Crystal	Space group	System	Theory	Remark	Result
WNb₂Ti₁₀Sm₂C₁₀	P2₁/m, no. 11	-	ML-GGA-PBEsol	4f levels left out	predicted energy band gap 0.0 eV
AlGaTi₆	P6̄m2, no. 187	-	ML-r²SCAN	-	K0 120 GPa
In/CdTe(110) interface	-	-	ML-r²SCAN	-	areal energy density of the interface 0.1 J m-2
junction between β-Ga₂O₃ and β-Al₁.₅In₀.₅O₃, strained to β-Al₀.₂₅Ga₁.₇₅O₃ (010)	-	-	an ML model of a dielectric-dependent hybrid+SOC	this method failed a lab check	valence-band edge of the first layer above that of the second layer 0.2 eV
NbIr₃/ZnTe(110) interface	-	-	ML-r2SCAN with HSE06 band edges	this method failed a lab check	n-type barrier height 1.1 eV
La₆BO₆N₃	Cmc2₁, no. 36	single La ↔ B site swap, charge: 0	ML-r²SCAN	-	formation energy of a pair of neighbouring anti-site defects 3.3 eV
zinc orthosilicate	Pnma, no. 62	Pd replacing Si (Pd_Si), optimal growth conditions for forming the defect	ML-r2SCAN with HSE06 band edges	further charges may be stable	defect formation enthalpy with the Fermi energy at midgap 4.5 eV
langbeinite-type Zr₂Ba₂Si₃O₁₂	-	-	ML-r²SCAN	-	high-frequency relative permittivity 3.2
V₄Rb₂O₉	P4₂/m, no. 84	-	ML-r2SCAN+U	without LO-TO splitting	highest phonon wavenumber at q = 0 (without LO–TO splitting) 1022 cm-1
non-crystalline La₂O₃–Ta₂O₅–Al₂O₃ (63 mol% La₂O₃, 31 mol% Ta₂O₅, 6 mol% Al₂O₃)	-	-	ML-r2SCAN+rVV10	a learned potential made the glass	mass density (ρ) 6.8 g/cm³
TaRu/AlP(001) interface	-	-	ML-r2SCAN with HSE06 band edges	this method failed a lab check	n-type barrier height 0.7 eV
PdNiAs₄	P2₁/c, no. 14	-	ML-r2SCAN+rVV10	-	formation energy per atom -0.3 eV atom⁻¹